Formula & Method & Remark & Band offset VBM(film) − VBM(substrate) [eV] \\
\hline
orthorhombic FeP2(010)/tetragonal AgAlSe2(103) heterojunction & ML-r2SCAN+rVV10 with HSE06 band edges & - & 0.1 \\
Pnma ThS2(001) on P-62m CaP(10-10) & ML-r2SCAN+rVV10 with HSE06 band edges & - & -1.3 \\
tetragonal CuAlTe2(110)/hexagonal MoTe2(0001) heterojunction & ML-r2SCAN+rVV10 with HSE06 band edges & - & -0.1 \\
cubic YNiBi(100)/hexagonal ZnO(11-20) heterojunction & ML-r2SCAN+rVV10 with HSE06 band edges & - & 2.7 \\
cubic SrZrO3(100)/tetragonal BaHfN2(001) heterojunction, coincidence cell 2 & ML-r2SCAN+rVV10 with HSE06 band edges & - & -1.6 \\
Pm-3m CsPbCl3(100) on I-42d AgAlS2(101) & ML-r2SCAN+rVV10 with HSE06 band edges & - & 0.6 \\
cubic Gd2O3(110)/orthorhombic ZrO2(100) heterojunction & ML-r2SCAN+rVV10 with HSE06 band edges & 4f levels left out & 0.5 \\
hexagonal MgMoN2(0001)/cubic Si(110) heterojunction, coincidence cell 2 & ML-r2SCAN+rVV10 with HSE06 band edges & - & 0.6 \\
Pnma BaCu2Se2(001) on P4/nmm PrSF(001) & ML-r2SCAN+rVV10 with HSE06 band edges & 4f levels left out & 1.8 \\
Fd-3m C(100) on I4/mmm K2HgO2(001) & ML-r2SCAN+rVV10 with HSE06 band edges & - & -1.3 \\
orthorhombic AlGaN2(100) [wurtzite (11-20)]/monoclinic InNbO4(010) heterojunction, coincidence cell 2 & ML-r2SCAN+rVV10 with HSE06 band edges & - & 1.6 \\
tetragonal HfO2(001)/monoclinic Li3TaO4(001) heterojunction & ML-r2SCAN+rVV10 with HSE06 band edges & - & -0.2 \\